orthorhombic NpSr₂O₄ in Pbam, #55 by ML-r²SCAN+U => conduction-band effective mass 4.2 mₑ
CaCO3 in P21/m by ML-r²SCAN => conduction-band effective mass 1.50 mₑ
trigonal TlK₂CsI₄ in P3̄m1, #164 by ML-r²SCAN+rVV10 => conduction-band effective mass 0.64 mₑ
trigonal MgS₂O₆F₂ in P3̄, #147 by ML-r²SCAN+rVV10 => conduction-band effective mass 0.63 mₑ
monoclinic USnPb₂O₆ in P2₁/c, #14 by ML-r²SCAN => conduction-band effective mass 8.8 mₑ
tetragonal Mo₃ZnTaRbO₁₃ in I4/mmm, #139 by ML-r²SCAN => conduction-band effective mass 1.49 mₑ
tetragonal Cd₇Al₃LiSr₁₁Sb₁₆ in P4̄2m, #111 by ML-r²SCAN+rVV10, without spin-orbit coupling, over all directions => conduction-band effective mass 0.33 mₑ
monoclinic TlN₄H₈Cl₂ in C2/m, #12 by ML-r²SCAN+rVV10 => conduction-band effective mass 0.93 mₑ
tetragonal GaMg₂CuS₄ in I4̄2m, #121 by ML-r²SCAN => conduction-band effective mass 0.257 mₑ
monoclinic Zr₂Gd₂O₇ in C2/m, #12 by ML-r²SCAN => conduction-band effective mass 0.62 mₑ
triclinic NaGeS₂ in P1̄, #2 by ML-r²SCAN => conduction-band effective mass 0.65 mₑ
MgAl2SiP4 in I-42m by ML-r²SCAN+rVV10 => conduction-band effective mass 0.35 mₑ
monoclinic Ag₄K₂Se₃ in C2/m, #12 by ML-r²SCAN => conduction-band effective mass 0.180 mₑ
C10H10N2O4 in P21/c by ML-r²SCAN+rVV10 => conduction-band effective mass 4.4 mₑ
orthorhombic HfF₄ in Pnma, #62 by ML-r²SCAN+rVV10 => conduction-band effective mass 2.15 mₑ
tetragonal Re₂K₄OCl₁₀ in I4/mmm, #139 by ML-r²SCAN+rVV10 => conduction-band effective mass 13.2 mₑ
monoclinic V₂Mg₉O₁₂ in C2/m, #12 by ML-r²SCAN, without spin-orbit coupling, over all directions => conduction-band effective mass 13.2 mₑ
triclinic CuFeF₈ in P1, #1 by ML-r²SCAN+U+rVV10 => conduction-band effective mass 4.0 mₑ
rhombohedral TiRb₂Te₃O₁₂ in R3̄m, #166 by ML-r²SCAN => conduction-band effective mass 0.57 mₑ
Sr2PbO4 in Pbam by ML-HSE06 with spin-orbit coupling where it matters, over all directions => conduction-band effective mass 0.41 mₑ
Ba2MgTe3 in Pnma by ML-r²SCAN => conduction-band effective mass 0.45 mₑ
monoclinic SnCaSr₂Se₄ in P2/m, #10 by ML-r²SCAN+rVV10, without spin-orbit coupling, over all directions => conduction-band effective mass 0.38 mₑ
triclinic Sn₂VO₆B in P1, #1 by ML-r²SCAN+rVV10 => conduction-band effective mass 6.1 mₑ
LiCa2C3H in P4/mbm by ML-r²SCAN => conduction-band effective mass 1.04 mₑ